# ML estimates

compound & space group & theory & conduction-electron spin splitting [meV] \\
\hline
Rb2Cd2BiTe9As7 & I4/m, No. 87 & ML-r2SCAN + SOC & 0.0 \\
Ac2Bi3As21S39 & P-3, No. 147 & ML-r2SCAN + SOC & 0.0 \\
Bi2Te5O13 & P-1, No. 2 & ML-r2SCAN + SOC & 0.0 \\
Fr3GdBi2O6 & P-3m1 & ML-r2SCAN + SOC & 0.0 \\